Values estimated by a neural network for known or invented materials

ML-HSE06 gives Sr3Nb2RhO11 (space group P21212) an optical dielectric constant of 5.59.
ML-HSE06 predicts that tetragonal CdK2Se4Ti (space group I-42m) has an optical dielectric constant of 5.04.
ML-r2SCANh predicts that monoclinic BaGeO4Sr (space group P21/m) has an optical dielectric constant of 3.05.
ML-r2SCAN and HSE06 gives orthorhombic LaN5Zr3 (space group Cmcm) an optical dielectric constant of 9.1.
ML-HSE06 gives monoclinic As6Ba3O29Si2Sn4 (space group P2/m) an optical dielectric constant of 2.97.
ML-HSE06 predicts that hexagonal BiMnS7Sm3 (space group P63) has an optical dielectric constant of 7.35.
ML-r2SCAN and r2SCAN+rVV10 predicts that monoclinic CuSbSe3Sr (space group P21/m) has an optical dielectric constant of 10.0.
ML-r2SCAN+U gives triclinic La2Li2O6Si (space group P-1) an optical dielectric constant of 3.59.
ML-HSE06 predicts that triclinic C12H20N2O5 (space group P-1) has an optical dielectric constant of 2.47.
ML-r²SCAN predicts that GeI3 (space group Pba2) has a r2SCAN high-frequency relative permittivity of 4.42.
ML-HSE06, on the structure from r2SCAN+U gives orthorhombic O5SrV2 (space group Cmcm) an optical dielectric constant of 3.50.
ML-r²SCAN gives orthorhombic BeMgO4Si (space group Pnma) an optical dielectric constant of 2.74.
ML-r²SCAN predicts that monoclinic Nb2O7Sr2 (space group C2/m) has an optical dielectric constant of 3.20.
ML-r2SCAN+U and HSE06 predicts that monoclinic CuMgO6V2 (space group P21/c) has an optical dielectric constant of 5.41.
ML-r²SCAN predicts that Sc2MoO6 (space group P42/mnm) has a r2SCAN high-frequency relative permittivity of 5.63.
ML-r2SCAN and r2SCAN+rVV10 predicts that CsYTe2 (space group R-3m) has an optical dielectric constant of 5.80.
ML-r²SCAN gives trigonal BaCa2GeS4 (space group P-3m1) a r2SCAN high-frequency relative permittivity of 5.97.
ML-r2SCAN and r2SCAN+rVV10 predicts that cubic Cl6PbRb2 (space group Fm-3m) has an optical dielectric constant of 3.14.
ML-r²SCAN gives K2TiOS2 (space group C2/c) an optical dielectric constant of 3.86.
ML-r²SCAN gives tetragonal Al2Ba4Cl3Ga8NaO18 (space group P42nm) a r2SCAN high-frequency relative permittivity of 3.08.
ML-r2SCAN and r2SCAN+rVV10 gives trigonal Cl7In3S (space group P3m1) an optical dielectric constant of 3.51.
ML-r2SCANh predicts that Tb2CuZrO6 (space group P21/c) has an optical dielectric constant of 4.50.
ML-HSE06 gives rhombohedral Cs4F15Ga3Na2 (space group R-3m) an optical dielectric constant of 2.12.
ML-r2SCAN+U and HSE06 gives triclinic Np7O16V (space group P1) an optical dielectric constant of 5.24.
ML-r2SCAN and r2SCAN+rVV10 predicts that orthorhombic Ga2Se2SrTe2 (space group Cccm) has an optical dielectric constant of 6.83.
ML-r²SCAN predicts that orthorhombic AuGaLiO7SbTl (space group Cmc21) has an optical dielectric constant of 5.44.
ML-r²SCAN predicts that RbAgSe3 (space group C2/c) has an optical dielectric constant of 7.60.
ML-HSE06 predicts that monoclinic BrNbO3Zr (space group P21) has an optical dielectric constant of 5.89.
ML-r2SCAN and r2SCAN+rVV10 predicts that orthorhombic Cu7Hf4Rb7S3Te12 (space group I222) has an optical dielectric constant of 5.62.
ML-r2SCANh gives orthorhombic Fe2O6W (space group Cmc21) an optical dielectric constant of 4.55.
ML-HSE06 gives hexagonal LuO3Sc (space group P63/mmc) an optical dielectric constant of 3.80.
ML-r²SCAN predicts that monoclinic BaN10Si7 (space group Pc) has an optical dielectric constant of 4.11.